A fitted model's guesses for materials that may not exist (not calculations)

ML-DFT-r2SCAN gives a (0 0 1)-oriented surface of ScSe3Y (No. 11) an ionization energy of 6.08 eV.

ML-HSE06+SOC gives the InxGa1−xN (x = 0.25)/InxAl1−xN (x = 0.3125) interface, pseudomorphic on GaN(0001) (remark: this method failed a lab check) an electron barrier from the first layer into the second of 0.49 eV.

ML-r²SCAN+rVV10 with HSE06 band edges gives a P antisite on the As site in AsBa6Bi4PSnZn (No. 1) (optimal growth conditions for forming the defect) (remark: further charges may be stable) a formation energy with Fermi level in mid gap of 0.03 eV.

ML-DFT-r2SCAN predicts that the (101) surface of Th2Ru3Ga (Immm) has a work function of 3.12 eV.

ML-DFT-r2SCAN gives Mg2PdCd3Al4 (P4/mmm) a shear modulus of 22.4 GPa.

ML-DFT-r2SCAN predicts that BeSi5C4N2 (P-4m2) (remark: without LO-TO splitting) has a highest zone-center phonon of 956 cm⁻¹.

ML-r²SCAN+rVV10 with HSE06 band edges predicts that P63/m Si3N4(11-20) on F-43m CdSe(110) has a valence offset (film less substrate) of -1.17 eV.

ML-DFT-r2SCAN predicts that amorphous Fe–Co–B alloy (53 at.% Fe, 20 at.% Co and 27 at.% B) (remark: a learned potential made the glass) has a formation energy of -0.01 eV/atom.

ML-r²SCAN+U predicts that Cs2AuPO4 (C2/m) has a formation energy of -2.01 eV per atom.

ML-r²SCAN+rVV10 gives actinium fluoride (No. 176) a bulk modulus of 81 GPa.

ML-HSE06+SOC gives In0.5Ga0.5As/Al0.75Ga0.25As0.5Sb0.5 on In0.75Al0.25As(001) (remark: this method failed a lab check) an electron barrier from the first layer into the second of 1.00 eV.

an ML model of a dielectric-dependent hybrid+SOC predicts that the LaxBi1−xScO3 (x = 0.5)/SrZrxTi1−xO3 (x = 0.75) interface, pseudomorphic on YScO3(001) (remark: this method failed a lab check) has a hole barrier from the first layer into the second of 1.16 eV.